# Output of a DFT surrogate for possibly hypothetical materials

ML-r²SCAN with HSE06 band edges run on ZnGeAs2 [I-42d], In_Ge (remark: further charges may be stable) finished: transition level ε(0/-1) measured from the VBM = 0.01 eV
ML-r²SCAN+rVV10 run on PuK2SbS4 [P2/m] (remark: without LO-TO splitting) finished: maximum zone-center phonon frequency (no LO-TO splitting) = 273 cm^-1